Estimated by a model fitted to DFT

RuAl(100) [Pm-3m]/NdSb(100) [Fm-3m] stack by ML-predicted r2SCAN+rVV10 → work per unit area to separate the interface into two free surfaces 3.4 J m-2
Fm-3m Pt(110) on F-43m CdTe(110) by ML-predicted r2SCAN+rVV10 (remark: this method failed a lab check: work of separation) → work per unit area to separate the interface into two free surfaces 2 J m-2